formula; space group; functional; remark; result
La4C7; P21/c; ML-r2SCAN; -; hole effective mass mh* 1.1 m₀
Os(0001)/single-layer ZrSe2 junction; -; ML-r2SCAN+rVV10 with HSE06 band edges; this method failed a lab check; Schottky barrier to the conduction band 0.4 eV